# Estimates from a network trained on simulations for known or invented materials

Calculations on Fd-3m MgAl2O4(110) on P4mm BaTiO3(110), fit 2 with ML-r2SCAN+rVV10 with HSE06 band edges yield a valence-band offset (MgAl2O4 minus BaTiO3) of -0.53 eV.
With ML-r2SCAN with hybrid band edges, we obtain for amorphous Hf0.6Lu0.4N1.2 on GaN (remark: a learned potential made the glass; this method failed a lab check) a conduction band offset (Hf0.6Lu0.4N1.2 minus GaN) of 0.28 eV.
With ML-DD-RSH-CAM, we obtain for an O monovacancy in La4Sn3O12 (space group P-1) (remark: further charges may be stable) a (0/-1) defect level above the top of the valence band of 5.06 eV.
Calculations on the crystalline Hf3ScN4/a-ZrO2 interface with ML-r2SCAN (remark: a learned potential made the glass; this method failed a lab check) yield an effective work function of 3.43 eV.
Calculations on Y2Pt3InAl4 (space group P-4m2) with ML-r2SCAN yield a plasma frequency of 4.83 eV.
Calculations on YPt2 on 4H-SiC(000-1) with ML-r2SCAN yield an interface energy per unit area of 1.07 J/m2.
Calculations on In3Se4 (space group Fd-3m) with ML-r2SCAN yield a shear modulus G of 9.0 GPa.
Calculations on Mo2Cd3(PO4)2(TeO3)2 (space group C2) with ML-HSE06 yield a high-frequency dielectric constant ε∞ of 3.77.
Calculations on LiNbO3 (space group R3c) with ML-HSE06 yield a high-frequency dielectric constant ε∞ of 4.53.
With ML-r2SCAN with HSE06 band edges, we obtain for V3Sb on AlN(0001) (remark: this method failed a lab check) a Schottky barrier to the conduction band of 2.23 eV.
Calculations on Al2VO(BO3)2 (space group R-3) (calculated at 300 K) with ML-r2SCAN+U yield an isotopically pure κph of 13.6 W m-1 K-1.
Calculations on a-Si0.53La0.32Y0.15O0.957N0.538 with an ML model of a learned potential yield a mass per unit volume of 4.54 g/cm^3.
Calculations on Mg11V6O26 (space group P-1) with ML-HSE06 yield an estimated band gap of 4.58 eV.
With ML-r2SCAN, we obtain for a neutral Ga vacancy in La3GaIn5 (space group I4mm) (Ga-rich) a defect formation enthalpy ΔHf of 1.16 eV.
Calculations on Mn3Co4Sb (space group I4/mmm) with ML-r2SCAN yield a bulk modulus K of 191 GPa.
With ML-r2SCAN+rVV10, we obtain for CoRh11Bi36 (space group P-3) a bulk modulus K of 85 GPa.